Estimated by a model fitted to DFT

ML-estimated hybrid DFT (HSE06) gives a complex of beryllium at the molybdenum position and zinc at the molybdenum position (Be_Mo–Zn_Mo) in molybdenite (MoS2) (P6_3/mmc) (remark: shallow levels aren't counted) an E_CBM - E(-/2-) of 0.84 eV.

ML-hybrid DFT (HSE06) gives a complex of an oxygen vacancy and a zirconium vacancy (V_O–V_Zr) in m-O2Zr (remark: shallow levels aren't counted) an E_CBM - E(2-/3-) of 0.24 eV.

ML-estimated hybrid DFT (HSE06) gives a complex of tin at the silicon position and a carbon vacancy (Sn_Si–V_C) in 4H-CSi (remark: shallow levels aren't counted) an E_CBM - E(0/-) of 0.55 eV.

ML-hybrid DFT (HSE06) gives a complex of beryllium at the gallium position and nitrogen in an interstitial position (Be_Ga–N_i) in β-Ga2O3 (C2/m) (remark: shallow levels aren't counted) an E_CBM - E(0/-) of 1.07 eV.

estimated hybrid DFT (HSE06) gives a complex of aluminum at the zinc position and a selenium vacancy (Al_Zn–V_Se) in zinc-blende SeZn (F-43m) (remark: shallow levels aren't counted) an E_CBM - E(3+/+) of 1.44 eV.

ML-hybrid DFT (HSE06) predicts that a complex of lutetium at the hafnium position and an oxygen vacancy (Lu_Hf–V_O) in polar orthorhombic HfO2 (Pca2_1) (remark: shallow levels aren't counted) has a donor ionization energy (+/0) of 2.14 eV.

surrogate hybrid DFT (HSE06) predicts that C on O's site next to interstitial O in α-quartz SiO2 (P3221) (remark: shallow levels aren't counted) has an E_CBM - E(2-/4-) of 0.57 eV.

estimated hybrid DFT (HSE06) gives a complex of a germanium substitutional and vanadium in an interstitial position in Si-I (remark: shallow levels aren't counted) a donor ionization energy (+/0) of 0.13 eV.

estimated hybrid DFT (HSE06) gives a complex of lutetium at the aluminum position and antimony at the aluminum position (Lu_Al–Sb_Al) in w-AlN (remark: shallow levels aren't counted) an E_CBM - E(2+/0) of 2.1 eV.

ML-hybrid DFT (HSE06) gives Ag on Zn's site next to Si on Zn's site in zinc-blende ZnS (F-43m) (remark: shallow levels aren't counted) an E_CBM - E(+/-) of 0.57 eV.

estimated hybrid DFT (HSE06) predicts that a complex of silicon at the aluminum position and nickel in an interstitial position (Si_Al–Ni_i) in alpha-Al2O3 (R-3c) (remark: shallow levels aren't counted) has an E_CBM - E(-/3-) of 0.48 eV.

estimated hybrid DFT (HSE06) predicts that a complex of iron at the silicon position and manganese at the silicon position (Fe_Si–Mn_Si) in sinoite (N2OSi2) (remark: shallow levels aren't counted) has a donor ionization energy (+/0) of 6.25 eV.